Estimated by a model fitted to DFT

ferroelectric orthorhombic HfO2, As on Hf's site next to interstitial F / ML-HSE06 / complex binding energy for total charge -2: 0.33 eV